# A fitted model's guesses for possibly hypothetical materials (not first-principles results)

When 1L-arsenene contacted by Pd (110) is calculated with ML-r²SCAN+rVV10, the energy per unit area to separate the interface into unrelaxed slabs is 2.64 J/m^2. We ran ML-r²SCAN+rVV10 on 1L-MoSi₂N₄ contacted by Ir (110) and found that its energy per unit area to separate the interface into unrelaxed slabs is 0.77 J/m^2. We ran ML-r²SCAN+rVV10 on 1L-antimonene contacted by Ru (101̄1) and found that its energy per unit area to separate the interface into unrelaxed slabs is 2.75 J/m^2. When 1L-BiOBr contacted by As (0001) is calculated with ML-r²SCAN+rVV10, the energy per unit area to separate the interface into unrelaxed slabs is 0.24 J/m^2. We ran ML-r²SCAN+rVV10 on 1L-SnS₂ contacted by WSi₂ (110) and found that its energy per unit area to separate the interface into unrelaxed slabs is 3.17 J/m^2. When 1L-BiOI contacted by Cd (101̄0) is calculated with ML-r²SCAN+rVV10, the energy per unit area to separate the interface into unrelaxed slabs is 0.30 J/m^2. We ran ML-r²SCAN+rVV10 on monolayer MoSe2 on Pt3Sn(111) and found that its energy per unit area to separate the interface into unrelaxed slabs is 0.92 J/m^2. We ran ML-r²SCAN+rVV10 on monolayer MoSSe (Se side down) on VS2 and found that its energy per unit area to separate the interface into unrelaxed slabs is 0.35 J/m^2. We ran ML-r²SCAN+rVV10 on monolayer MoTe2 on Bi(01-12) and found that its energy per unit area to separate the interface into unrelaxed slabs is 0.36 J/m^2. When monolayer MoSe2 on Pb(100) is calculated with ML-r²SCAN+rVV10, the energy per unit area to separate the interface into unrelaxed slabs is 0.38 J/m^2. When 1L-ZrS₃ contacted by Sn (100) is calculated with ML-r²SCAN+rVV10, the energy per unit area to separate the interface into unrelaxed slabs is 0.36 J/m^2. We ran ML-r²SCAN+rVV10 on 1L-GaTe contacted by HfTe₂ and found that its energy per unit area to separate the interface into unrelaxed slabs is 0.23 J/m^2.